## Sr3Tb4Bi8Se21 in #31
ML-HSE06 hybrid DFT results
remark: 4f levels left out
predicted fundamental gap including spin–orbit effects: 0.75 eV

## ScGaS3 in #36
ML-r²SCAN+rVV10 and r²SCAN results
absolute value of the hydrostatic piezoelectric charge coefficient: 1.68 pC/N

## HoAl7Se7Cl22O15 in P-1
ML-r²SCAN+rVV10 shifted to the HSE06 gap results
direct absorption coefficient at 589 nm: 0.0 per μm

## La2Mg16Zn in #160
ML-r2SCAN meta-GGA results
optical reflectivity R at 633 nm: 74.6 %

## KBiClF3 in Pbca
ML-r²SCAN shifted to the HSE06 gap results
n(0): 1.72

## Sc6SbSr12 in #148
ML-r²SCAN+rVV10 results
DOS at the Fermi level: 0.82 per eV per atom

## Nb5Si2P in #140
ML-r2SCAN meta-GGA results
lowest principal unscreened plasma frequency: 4.61 eV

## CsFeO2 in P42/mnm
ML-r²SCAN+U results
Debye temperature θD from the average phonon frequency: 523 K